Provenance: each value below was estimated by a machine-learned model emulating the named method, and none was calculated or measured. Some random noise has been added.

System: the 1NN complex of one Fe atom adsorbed on the sheet with Zr on the Te sublattice in single-layer MoTe₂; functional: surrogate HSE; binding energy (drop in energy from two distant neutral defects to one neutral pair): 1.9 eV.
For an interstitial Zr atom complexed with an Y substitutional on In (Zr_{i}–Y_{In}) in zinc-blende InP, the surrogate HSE E_b (neutral defects, isolated defects minus complex) is 0.3 eV.
For reference, the surrogate r²SCAN work of separation (relaxed separated slabs minus the joined interface, per unit area, with the impurity on its preferred side) for the Au(001)-on-Li₂O(110) (antifluorite type) interface carrying F at 1/2 monolayer coverage (remark: not checked against measurements) is 0.92 J/m2.
Next is a complex of the manganese interstitial and the scandium interstitial in rutile SnO₂, where surrogate HSE puts the binding energy (positive if they attract) (between neutral defects) at 0.00 eV.
The binding energy E_b for neutral defects (isolated defects minus complex) obtained with surrogate HSE for the Zr_{Si}–Mo_{Si} complex in zircon-type HfSiO4 is 0.6 eV.
In this work, the pair binding energy (isolated defects minus complex) for neutral defects for an Ag interstitial complexed with Sb on the Sn site in rutile SnO$_{2}$ at the surrogate HSE level is 0.0 eV.
The surrogate HSE complex binding energy (neutral defects, energy released on pairing) for the complex formed by interstitial Ta and substitutional O in α-Ge is 3.44 eV.
For Al on a host lattice site at the Si(001) face beneath a layer of LaZn₄ (relaxed from COD 2018489) (remark: an idealized interface), the segregation energy (best interface site versus semiconductor bulk, negative values favour pile-up) at the surrogate r²SCAN level of theory is about -0.87 eV.
At the surrogate HSE level, the complex binding energy (sum of the two neutral formation energies minus that of the neutral pair) for a pair of adjacent defects in single-layer MoTe₂ comprising the Nb adatom and one Sc atom adsorbed on the sheet is 2.74 eV.
Here the complex binding energy (positive means attraction) for neutral pair from neutral constituents for a Mo interstitial complexed with As-site Sb (Mo_i–Sb_As) in zinc-blende boron arsenide is given by surrogate HSE as 0.3 eV.
Going by surrogate r²SCAN, the relaxed film-substrate work of separation for Nb(110) deposited over 1/4 ML of B on Mo₂C(111) (ζ-Fe2N type) (remark: not checked against measurements) should be 3.8 J/m2.
Here the binding energy (neutral defects, positive if bound) for Y on Si's site next to interstitial F in zinc-blende SiGe (F-43m, an ordered alloy) is given by surrogate HSE as 1.57 eV.
In this work, the dopant segregation energy for the IrSn₂/Ge(110) heterointerface hosting a single Zr interstitial (remark: an idealized interface) at the surrogate r²SCAN level is -2.51 eV.
